Surrogate-model predictions

[ML-predicted hybrid DFT (HSE06)] ferroelectric orthorhombic hafnium oxide, Re–Al complex (Re_Hf–Al_Hf) (remark: shallow levels aren't counted): E(3+/2+) - E_VBM = 0.47 eV
[ML-estimated DFT (r2SCAN)] zinc selenide, interstitial Zr (Zr_i) diffusion, q=0: migration barrier = 1.25 eV
[ML-predicted hybrid DFT (HSE06)] wurtzite GaN (space group P63mc), F on N's site next to Ti on Ga's site: pairing energy (Fermi energy at the valence band edge, energy released on pairing) = -1.1 eV
[surrogate hybrid DFT (HSE06)] indium phosphide, interstitial Ru (Ru_i) diffusion, q=+4: migration barrier = 2.05 eV
[estimated hybrid DFT (HSE06)] β-silicon nitride, vacancy-mediated C diffusion on the N sublattice, q=+2: migration barrier = 4.18 eV
[ML-estimated hybrid DFT (HSE06)] zinc-blende Si0.5Ge0.5, W–Sn complex (W_Ge–Sn_Ge), an ordered alloy (remark: shallow levels aren't counted): E(+/0) - E_VBM = 0.76 eV
[surrogate hybrid DFT (HSE06)] tetragonal germanium dioxide, Li–Sb complex (Li_i–Sb_Ge): pairing energy ((Sb_Ge–Li_i)^{0} from Sb_Ge^{+} + Li_i^{+} + 2 e⁻, energy released on pairing) = -0.19 eV
[ML-predicted hybrid DFT (HSE06)] bixbyite indium oxide, Cr–Ti complex (Cr_i–Ti_In) (remark: shallow levels aren't counted): E(2+/+) - E_VBM = 2.09 eV
[ML-estimated hybrid DFT (HSE06)] alpha-quartz SiO2 (space group P3221), Nb on Si's site next to a vacancy of Si: pairing energy (neutral pair from neutral constituents, energy released on pairing) = 4.75 eV
[ML-predicted hybrid DFT (HSE06)] MgO (space group Fm-3m), Fe on Mg's site next to a vacancy of Mg: pairing energy (neutral pair from neutral constituents, energy released on pairing) = 4.12 eV
[ML-estimated hybrid DFT (HSE06)] ordered Hf0.5Zr0.5O2 (space group Pc, No. 7), As–Ag complex (As_Hf–Ag_Zr), an ordered alloy: pairing energy ((Ag_Zr–As_Hf)^{2-} from Ag_Zr^{3-} + As_Hf^{+}, energy released on pairing) = 0.95 eV
[estimated hybrid DFT (HSE06)] alpha-Al2O3 (space group R-3c), interstitial Li next to interstitial Li: pairing energy ((Li_i–Li_i)^{2+} from Li_i^{+} + Li_i^{+}, energy released on pairing) = -0.22 eV
[estimated hybrid DFT (HSE06)] BN (space group F-43m), interstitial Fe next to interstitial Mn (remark: shallow levels aren't counted): E(3+/2+) - E_VBM = 1.47 eV
[ML-predicted hybrid DFT (HSE06)] m-zirconia, vacancy–C complex (Vac_Zr–C_O): pairing energy ((C_O–Vac_Zr)^{2-} from C_O^{2+} + Vac_Zr^{4-}, energy released on pairing) = 3.85 eV
[ML-predicted hybrid DFT (HSE06)] SiC (space group P63mc), Na migration by the vacancy mechanism, 4H, on C's site, paired with a vacancy of C, charge -1: migration barrier = 4.57 eV
[surrogate DFT (r2SCAN)] rhombohedral yttrium oxyfluoride, interstitial W (W_i) diffusion, q=+2: migration barrier = 1.69 eV
[ML-estimated hybrid DFT (HSE06)] zinc-blende boron arsenide, interstitial Mn (Mn_i) diffusion, q=+1: migration barrier = 1.87 eV
[ML-predicted hybrid DFT (HSE06)] IGZO (space group P2/m, No. 10), Al–Ag complex (Al_In–Ag_Ga), an ordered alloy: pairing energy ((Ag_Ga–Al_In)^{2-} from Ag_Ga^{2-} + Al_In^{0}, energy released on pairing) = 0.2 eV
[ML-estimated hybrid DFT (HSE06)] gallium arsenide, Li–K complex (Li_i–K_Ga): pairing energy ((K_Ga–Li_i)^{+} from K_Ga^{0} + Li_i^{+}, energy released on pairing) = 0.41 eV
[surrogate hybrid DFT (HSE06)] 2H-molybdenum disulfide (space group P6_3/mmc, No. 194), Se–Mn complex (Se_S–Mn_Mo) (remark: shallow levels aren't counted): E(+/0) - E_VBM = 0.38 eV
[ML-hybrid DFT (HSE06)] silicon, Al-vacancy complex (Vac_Si–Al_Si) (remark: shallow levels aren't counted): E(+/0) - E_VBM = 0.21 eV
[surrogate hybrid DFT (HSE06)] anatase titanium dioxide, Mn–Mg complex (Mn_i–Mg_Ti): pairing energy (neutral pair from neutral constituents, energy released on pairing) = 4.65 eV
[estimated hybrid DFT (HSE06)] fluorite ceria, vacancy–F complex (Vac_Ce–F_O): pairing energy ((F_O–Vac_Ce)^{0} from F_O^{+} + Vac_Ce^{-}, energy released on pairing) = 0.61 eV
[ML-estimated hybrid DFT (HSE06)] rutile tin dioxide (space group P4_2/mnm, No. 136), F–Mg complex (F_i–Mg_Sn) (remark: shallow levels aren't counted): E(+/0) - E_VBM = 0.42 eV